Surrogate-model predictions

LaNi2 (110) deposited on K3OI (110)
functional: estimated r²SCAN+rVV10
remark: this method failed a lab check: work of separation
work per unit area to separate the interface into two free surfaces: 1.06 J/m^2

AgAlS2 (103) deposited on GaAs (110)
functional: estimated r²SCAN+rVV10
work per unit area to separate the interface into two free surfaces: 0.74 J/m^2

R-3m KNdS2(10-14) on P-4m2 CdZnTe2(112) [zincblende (110)]
functional: estimated r²SCAN+rVV10
work per unit area to separate the interface into two free surfaces: 0.41 J/m^2

CrB (111) deposited on Sc5Ge3 (10-10)
functional: estimated r²SCAN+rVV10
work per unit area to separate the interface into two free surfaces: 3.54 J/m^2

TiGe2 (010) deposited on CeO2 (111)
functional: estimated r²SCAN+rVV10
remark: this method failed a lab check: work of separation
work per unit area to separate the interface into two free surfaces: 1.45 J/m^2

P31c Si3N4(10-10) on Pnnm OsSb2(110)
functional: estimated r²SCAN+rVV10
work per unit area to separate the interface into two free surfaces: 1.23 J/m^2

InBi (102) deposited on Sr2NI (10-14)
functional: estimated r²SCAN+rVV10
remark: this method failed a lab check: work of separation
work per unit area to separate the interface into two free surfaces: 0.64 J/m^2

MoB2 (10-14) deposited on Pt2Si3 (10-10)
functional: estimated r²SCAN+rVV10
work per unit area to separate the interface into two free surfaces: 2.73 J/m^2

LaGaO3 (001) deposited on GaP (110)
functional: estimated r²SCAN+rVV10
work per unit area to separate the interface into two free surfaces: 1.47 J/m^2

AgIn5Se8 (001) deposited on NiO (100)
functional: estimated r²SCAN+rVV10
work per unit area to separate the interface into two free surfaces: 0.77 J/m^2

ZnSiO3 (100) deposited on RuAs2 (010)
functional: estimated r²SCAN+rVV10
work per unit area to separate the interface into two free surfaces: 0.83 J/m^2

I-4 ZnAl2Te4(100) on F-43m CdSe(100)
functional: estimated r²SCAN+rVV10
work per unit area to separate the interface into two free surfaces: 1.51 J/m^2

Cr (100) deposited on Ta4N5 (001)
functional: estimated r²SCAN+rVV10
work per unit area to separate the interface into two free surfaces: 3.96 J/m^2

P-3m1 PtSe2(0001) on Cmcm ZrSi(111)
functional: estimated r²SCAN+rVV10
work per unit area to separate the interface into two free surfaces: 1.08 J/m^2

K2UO4 (001) deposited on AgCl (100)
functional: estimated r²SCAN+rVV10
work per unit area to separate the interface into two free surfaces: 0.41 J/m^2

Hf5Ge3 (10-10) deposited on GdScO3 (100)
functional: estimated r²SCAN+rVV10
remark: this method failed a lab check: work of separation
work per unit area to separate the interface into two free surfaces: 2.69 J/m^2

MnIr (112) deposited on Cu2SiS3 (010)
functional: estimated r²SCAN+rVV10
remark: this method failed a lab check: work of separation
work per unit area to separate the interface into two free surfaces: 2.34 J/m^2

TiB2 (0001) deposited on Mg (10-10)
functional: estimated r²SCAN+rVV10
work per unit area to separate the interface into two free surfaces: 3.68 J/m^2

MoC (10-10) deposited on HfIr3 (100)
functional: estimated r²SCAN+rVV10
work per unit area to separate the interface into two free surfaces: 6.81 J/m^2

ZrS3 (001) deposited on Bi2Se3 (0001)
functional: estimated r²SCAN+rVV10
work per unit area to separate the interface into two free surfaces: 0.27 J/m^2

TiRu (100) deposited on TiSb2 (101)
functional: estimated r²SCAN+rVV10
work per unit area to separate the interface into two free surfaces: 3.43 J/m^2

Ni(001) on NbB(010) (CrB structure)
functional: estimated r²SCAN+rVV10
remark: this method has passed no lab check, and failed one on pairs that react
reversible work per unit area to separate the interface into two free surfaces: 4.74 J/m^2

Pm-3m LaB6(111) on P6222 NbGe2(0001)
functional: estimated r²SCAN+rVV10
work per unit area to separate the interface into two free surfaces: 2.29 J/m^2

LaSb (100) deposited on Nb (110)
functional: estimated r²SCAN+rVV10
work per unit area to separate the interface into two free surfaces: 2.08 J/m^2

Ta3AlC2 (0001) deposited on YGe3 (010)
functional: estimated r²SCAN+rVV10
work per unit area to separate the interface into two free surfaces: 4.48 J/m^2

Sr3SiO (010) deposited on Cs2ZrCl6 (100)
functional: estimated r²SCAN+rVV10
work per unit area to separate the interface into two free surfaces: 0.59 J/m^2

Pm-3m NiAl(110) on I4/mcm KInTe2(110)
functional: estimated r²SCAN+rVV10
remark: this method failed a lab check: work of separation
work per unit area to separate the interface into two free surfaces: 0.94 J/m^2

La (001) on an Al-terminated Ta2AlC (0001) (211 MAX structure) substrate
functional: estimated r²SCAN+rVV10
remark: this method has passed no lab check, and failed one on pairs that react
reversible work per unit area to separate the interface into two free surfaces: 2.32 J/m^2

Ag2F (01-11) deposited on Ti (10-11)
functional: estimated r²SCAN+rVV10
work per unit area to separate the interface into two free surfaces: 3.86 J/m^2

La (111) on a BaWO4 (001) (scheelite structure) substrate
functional: estimated r²SCAN+rVV10
remark: this method failed a lab check: a work of adhesion's change between two substrates
reversible work per unit area to separate the interface into two free surfaces: 0.93 J/m^2

P63/mmc Cr2AlC(0001) on P63/mmc Al5C3N(0001)
functional: estimated r²SCAN+rVV10
remark: this method failed a lab check: work of separation
work per unit area to separate the interface into two free surfaces: 2.32 J/m^2

body-centered cubic W (110) deposited on Mo2C (111)
functional: estimated r²SCAN+rVV10
work per unit area to separate the interface into two free surfaces: 5.04 J/m^2